A fitted model's guesses for possibly hypothetical materials (not simulated directly).

crystal  space group  theory  surface energy [J/m²]
Sn2CdCl6(201) surface  C2/m  ML-r²SCAN+rVV10  0.19